Estimates from a network trained on simulations for real and hypothetical materials (not simulated directly):

1. amorphous Ge₁₇Sb₇Se₄₀Te₃₆: ML-r²SCAN (remark: a learned potential made the glass) static relative permittivity εr 17.2
2. amorphous W₀.₆₃Ta₀.₃₁Te₀.₀₆O₂.₇₈₅: ML-r²SCAN (remark: a learned potential made the glass) static relative permittivity εr 14.0
3. amorphous Zr₀.₈₃B₀.₁₇OxNy (N/(N+O) = 0.44): ML-r²SCAN (remark: a learned potential made the glass) static relative permittivity εr 25.8
4. amorphous Al₀.₅Ba₀.₂₄Hf₀.₁₈La₀.₀₈OxNy (N/(N+O) = 0.53): ML-r²SCAN (remark: a learned potential made the glass) static relative permittivity εr 14.6
5. amorphous In₀.₅₇Ta₀.₂Ga₀.₁₇Ge₀.₀₆O₁.₇₃: ML-r²SCAN (remark: a learned potential made the glass) static relative permittivity εr 15.9
6. amorphous Al₀.₅₂Si₀.₄₈OxNy (N/(N+O) = 0.37): ML-r²SCAN (remark: a learned potential made the glass) static relative permittivity εr 7.9
7. amorphous P₀.₃₃Mg₀.₃₁B₀.₂₂Si₀.₁₄O₁.₇₄₅: ML-r²SCAN (remark: a learned potential made the glass) static relative permittivity εr 5.33
8. amorphous POxNy (N/(N+O) = 0.1): ML-r²SCAN (remark: a learned potential made the glass) static relative permittivity εr 5.20
9. amorphous Si₀.₆₄Al₀.₃₆OxNy (N/(N+O) = 0.05): ML-r²SCAN (remark: a learned potential made the glass) static relative permittivity εr 5.19
10. amorphous Si₀.₅₇H₀.₃₃N₀.₁ (2.093 g/cc): ML-r²SCAN (remark: a learned potential made the glass) static relative permittivity εr 11.1
11. amorphous As37Zr38S25: ML-r²SCAN (remark: a learned potential made the glass) static relative permittivity εr 21.2
12. amorphous Zn₀.₅Bi₀.₃₁Sn₀.₁₉O₁.₃₄₅: ML-r²SCAN (remark: a learned potential made the glass) static relative permittivity εr 18.6
13. amorphous Al₂₄As₅₃Ge₂₃: ML-r²SCAN (remark: a learned potential made the glass) static relative permittivity εr 15.6
14. amorphous Pb₀.₅₂Si₀.₄₈O₁.₄₈: ML-r²SCAN (remark: a learned potential made the glass) static relative permittivity εr 12.6
15. amorphous Si₀.₅₄Mg₀.₃₅La₀.₁₁OxNy (N/(N+O) = 0.59): ML-r²SCAN (remark: a learned potential made the glass) static relative permittivity εr 11.6
16. amorphous Ta₀.₈₆In₀.₁₄O₂.₃₆: ML-r²SCAN (remark: a learned potential made the glass) static relative permittivity εr 18.4
17. amorphous Hf₀.₅₆Zr₀.₃₇Al₀.₀₇O₁.₉₆₅: ML-r²SCAN (remark: a learned potential made the glass) static relative permittivity εr 20.3
18. amorphous Ge32Zr16Te47S5: ML-r²SCAN (remark: a learned potential made the glass) static relative permittivity εr 25.4
19. amorphous Na49Al21W21Si9 oxide: ML-r²SCAN (remark: a learned potential made the glass) static relative permittivity εr 7.33
20. amorphous Si₀.₆₂B₀.₃₈OxNy (N/(N+O) = 0.32): ML-r²SCAN (remark: a learned potential made the glass) static relative permittivity εr 4.61
21. amorphous W94Pb4Sr2 oxynitride with 50% N: ML-r²SCAN (remark: a learned potential made the glass) static relative permittivity εr 18.6
22. amorphous Si76Ag12Al12 oxide: ML-r²SCAN (remark: a learned potential made the glass) static relative permittivity εr 4.98
23. amorphous Te₀.₅₂Ti₀.₄₈O₂: ML-r²SCAN (remark: a learned potential made the glass) static relative permittivity εr 24.5
24. amorphous Si83Al17 oxynitride with 71% N: ML-r²SCAN (remark: a learned potential made the glass) static relative permittivity εr 7.9
25. amorphous Al72Si18Cu7B3 oxynitride with 15% N: ML-r²SCAN (remark: a learned potential made the glass) static relative permittivity εr 8.2
26. amorphous Si61Mg30Mo9 oxide: ML-r²SCAN (remark: a learned potential made the glass) static relative permittivity εr 6.28
27. amorphous B60Ti40 oxynitride with 50% N: ML-r²SCAN (remark: a learned potential made the glass) static relative permittivity εr 13.8
28. amorphous Si38Ta32Zr30 oxide: ML-r²SCAN (remark: a learned potential made the glass) static relative permittivity εr 11.5
29. amorphous La85Cu15 oxide: ML-r²SCAN (remark: a learned potential made the glass) static relative permittivity εr 25.5
30. amorphous In₀.₆₁Si₀.₂₁Hf₀.₁₈O₁.₆₉₅: ML-r²SCAN (remark: a learned potential made the glass) static relative permittivity εr 13.9
31. amorphous In₁₇Sn₂₈Ta₁₇Te₃₈: ML-r²SCAN (remark: a learned potential made the glass) static relative permittivity εr 29.7
32. amorphous Hf₀.₆₆Ti₀.₃₄O₂: ML-r²SCAN (remark: a learned potential made the glass) static relative permittivity εr 22.1